# Output of a DFT surrogate for possibly hypothetical materials

crystal; space group; system; method; remark; result
C14H20MnN2O10; P-1, #2; -; ML-r2SCAN+rVV10; -; effective mass of holes 20.4 m_0
LaPrCr7Ga7O24; P-43n, #218; pair of Ga_La and La_Ga antisite defects, charge: 0; ML-r2SCAN meta-GGA; -; antisite pair formation energy (nearby sites) 4.47 eV
ordered Ba0.5Sr0.5Hf2PbO6; R3m, #160; -; ML-r2SCANh; without LO-TO splitting; highest Γ-point phonon frequency 830 cm⁻¹
Mg5MnRh6; Cmmm, #65; pair of Mg_Mn and Mn_Mg antisite defects, charge: 0; ML-r2SCAN meta-GGA; -; antisite pair formation energy (nearby sites) 0.04 eV
InAs0.25P0.75/In0.25Ga0.75As0.25Sb0.75 on InP(001); -; -; ML-HSE06+SOC; this method failed a lab check; conduction band offset (second layer relative to the first layer) 0.33 eV
Ca2Zn10NiAg3; Immm, #71; pair of Zn_Ca and Ca_Zn antisite defects, charge: 0; ML-r2SCAN meta-GGA; -; antisite pair formation energy (nearby sites) 1.41 eV
InBaPd2Po4; I4mm; (001) surface; ML-r2SCAN meta-GGA; -; E_surf 0.30 J/m^2
Ir(100)/single-layer h-BN contact; -; -; ML-r2SCAN+rVV10; -; unrelaxed work of separation W_sep 0.50 J/m^2